* crystalline MoVN2 gate on a-Al2O3: ML-DFT (r2SCAN) (remark: a learned potential made the glass; this method failed a lab check) effective work function of the metal on the dielectric 3.79 eV
* crystalline Ir3Hf gate on a-HfO2: ML-DFT (r2SCAN) (remark: a learned potential made the glass; this method failed a lab check) effective work function of the metal on the dielectric 4.42 eV
* Sr3Re gate on a-SiO2: ML-DFT (r2SCAN) (remark: a learned potential made the glass; this method failed a lab check) effective work function of the metal on the dielectric 2.87 eV
* AuCu gate on a-ZrO2: ML-DFT (r2SCAN) (remark: a learned potential made the glass; this method failed a lab check) effective work function of the metal on the dielectric 4.45 eV